formula & symmetry & system & functional & remark & donor ionization energy (+/0) [eV] \\
\hline
BeHgSe$_2$ & No. 8 & Mg$_{Hg}$ & ML-DFT-HSE06 & further charges may be stable & 1.79 \\
BiSbO$_4$ & No. 15 & N$_{O}$ & ML-DFT-HSE06 & further charges may be stable & 3.03 \\